ML estimates for real and hypothetical materials:

Calculations on a pair of Sn_Pd and Pd_Sn antisite defects in Ca<sub>2</sub>PdSn<sub>3</sub> (P6/mmm, #191) (charge: 0) with ML-r²SCAN yield an antisite pair formation energy (nearby sites) of 1.07 eV.
With ML-r²SCAN, we obtain for a pair of S_Ag and Ag_S antisite defects in LaAgOS (lanthanum silver oxysulfide) (P4/nmm, #129) (charge: 0) an antisite pair formation energy (nearby sites) of 3.54 eV.